Machine-learning estimates, not calculations

crystal; theory; remark; result
hexagonal V2AlC(0001) covered by tetragonal CuAl2(110); ML-predicted r²SCAN+rVV10; -; work of separation (WoS) 4.51 J/m²
TaN(001) (rock salt structure)–Y(0001) interface; ML-predicted r²SCAN+rVV10; this method has passed no lab check, and failed one on pairs that react; interfacial cleavage energy 2.73 J/m²
rhombohedral Bi2Se3(0001) covered by monoclinic Pt6Si5(001); ML-predicted r²SCAN+rVV10; this method failed a lab check: work of separation; work of separation (WoS) 0.84 J/m²
PbFCl-type NdOCl(001) covered by δ-UO3(110); ML-predicted r²SCAN+rVV10; -; work of separation (WoS) 0.88 J/m²